Estimated by a model fitted to DFT

When a N_O substitution next to tellurium at an oxygen site in monoclinic HfO2 is calculated with surrogate HSE06, the fixed-charge binding energy (q = -1) is 0.28 eV.
We ran ML-estimated HSE06 on B on Si's site next to Te on C's site in 4H-SiC and found that its reaction energy gain for B_Si(-1) + Te_C(0) → B_Si–Te_C(-1) is 1.49 eV.